# Learned estimates of DFT results for known or invented materials (not first-principles results)

Within ML-r2SCAN+rVV10 with HSE06 band edges, Cd vacancy in SrHg2Cd2Se5 (I-4m2) (in the growth that favours it most) (remark: further charges may be stable) is found to have an energy of defect formation with the Fermi level at the gap centre of 1.40 eV.
Within ML-r2SCAN+U+rVV10, the (100) face of CuCd2F6 (Cmce, No. 64) is found to have an E_vac − E_VBM of 8.36 eV.
Ge0.9375Sn0.0625/Si0.53125Ge0.46875 (substrate: AlAs0.5P0.5(110)) was studied in ML-HSE06+SOC (remark: this method failed a lab check), where its conduction band offset Ec(second layer) − Ec(first layer) equals 0.05 eV.
Tc2NiSc (Fm-3m, No. 225) was studied in ML-DFT-r2SCAN, where its electrical resistivity at 300 K equals 39.1 uOhm cm.
Cd5S5HCl (Pmn21, No. 31) was studied in ML-r2SCAN+rVV10, where its electron effective mass equals 0.235 mₑ.
trigonal La2O3(0001) grown on Mg3Nb6O11(10-10), fit 2 was studied in ML-r2SCAN+rVV10 with HSE06 band edges, where its valence band offset Ev(film) − Ev(substrate) equals -3.12 eV.
Within ML-r2SCAN+rVV10, an AuAl2(111) contact to ML GaSe is found to have an energy per unit area to separate the interface into unrelaxed slabs of 0.35 J/m2.
Cu with Br in solid solution (850 K) was studied in ML-DFT-r2SCAN, where its grain-boundary segregation free energy ΔG_seg equals -1.10 eV.
CaMgGe5 (Cmc21) was studied in ML-DFT-r2SCAN, where its formation energy from the elements equals -0.19 eV per atom.
Ac2SrTe4 (Cmmm, No. 65) was studied in ML-r2SCAN+rVV10, where its formation energy from the elements equals -1.84 eV per atom.
InCrZnO4 (Cm, No. 8) was studied in ML-DFT-r2SCAN, where its shear elastic modulus equals 63 GPa.
LaY2S3 (P-3m1) was studied in ML-DFT-r2SCAN, where its plasma energy equals 5.62 eV.